A fitted model's guesses for materials that may not exist (not simulated directly).

| compound | method | remark | valence band discontinuity ΔE$_v$ (positive if higher in the first layer) [eV] |
|---|---|---|---|
| Al0.75Ga0.25As0.6875Sb0.3125/In0.1875Al0.75Ga0.0625As0.9375Sb0.0625 on GaAs(110) | ML-HSE06 + spin-orbit coupling | this method failed a lab check | 0.34 |
| GaAs0.9375P0.0625/Si0.03125Ge0.96875 on GaAs(110) | ML-HSE06 + spin-orbit coupling | this method failed a lab check | -0.60 |
| InAs/In0.625Ga0.375As0.125P0.875 on In0.625Al0.375As0.4375P0.5625(001) | ML-HSE06 + spin-orbit coupling | this method failed a lab check | 0.53 |
| Zn0.0625Mg0.9375S0.4375Se0.5625/In0.8125Al0.1875As0.125P0.875 on InP(110) | ML-HSE06 + spin-orbit coupling | this method failed a lab check | -1.49 |
| In$_{0.25}$Ga$_{0.75}$As$_{0.3125}$Sb$_{0.6875}$/Cd$_{0.75}$Mg$_{0.25}$S$_{0.5}$Se$_{0.5}$ heterostructure, pseudomorphic on InAs(001) | ML-HSE06 + spin-orbit coupling | this method failed a lab check | 1.67 |
| In$_x$Ga$_{1-x}$As (x = 0.875)/Si$_{0.28125}$Ge$_{0.59375}$Sn$_{0.125}$ heterostructure, pseudomorphic on Si(110) | ML-HSE06 + spin-orbit coupling | this method failed a lab check | -0.23 |
| In$_{0.75}$Al$_{0.1875}$Ga$_{0.0625}$As/In$_{0.25}$Al$_{0.75}$As$_{0.1875}$Sb$_{0.8125}$ heterostructure, pseudomorphic on InAs(001) | ML-HSE06 + spin-orbit coupling | this method failed a lab check | -0.31 |
| Ge$_{1-x}$Sn$_x$ (x = 0.03125)/Si$_{1-x}$Ge$_x$ (x = 0.25) heterostructure, pseudomorphic on Si$_{0.75}$Ge$_{0.25}$(001) | ML-HSE06 + spin-orbit coupling | this method failed a lab check | 0.86 |
| In$_x$Ga$_{1-x}$As (x = 0.3125)/In$_x$Ga$_{1-x}$As (x = 0.4375) heterostructure, pseudomorphic on In$_{0.9375}$Ga$_{0.0625}$P(001) | ML-HSE06 + spin-orbit coupling | this method failed a lab check | 0.04 |
| ZnS$_{1-x}$Te$_x$ (x = 0.3125)/Hg$_x$Mg$_{1-x}$S (x = 0.0625) heterostructure, pseudomorphic on MgS(001) | ML-HSE06 + spin-orbit coupling | this method failed a lab check | 1.71 |
| GaAs$_{1-x}$P$_x$ (x = 0.3125)/Al$_x$Ga$_{1-x}$As (x = 0.4375) heterostructure, pseudomorphic on InP(001) | ML-HSE06 + spin-orbit coupling | this method failed a lab check | 0.20 |
| In0.125Ga0.875As/AlAs on In0.25Al0.75As(001) | ML-HSE06 + spin-orbit coupling | this method failed a lab check | 0.55 |
| In$_x$Ga$_{1-x}$As (x = 0.5625)/Al$_x$Ga$_{1-x}$Sb (x = 0.9375) heterostructure, pseudomorphic on In$_{0.375}$Al$_{0.625}$As(001) | ML-HSE06 + spin-orbit coupling | this method failed a lab check | -0.50 |
| AlAs$_{1-x}$Sb$_x$ (x = 0.6875)/AlAs$_{1-x}$Sb$_x$ (x = 0.9375) heterostructure, pseudomorphic on GaAs$_{0.357}$Sb$_{0.643}$(001) | ML-HSE06 + spin-orbit coupling | this method failed a lab check | -0.23 |
| AlAs$_{1-x}$Sb$_x$ (x = 0.125)/AlAs$_{1-x}$Sb$_x$ (x = 0.4375) heterostructure, pseudomorphic on GaAs(001) | ML-HSE06 + spin-orbit coupling | this method failed a lab check | -0.46 |
| Si$_{0.0625}$Ge$_{0.90625}$Sn$_{0.03125}$/Si$_{1-x}$Ge$_x$ (x = 0.5625) heterostructure, pseudomorphic on GaAs(001) | ML-HSE06 + spin-orbit coupling | this method failed a lab check | 0.33 |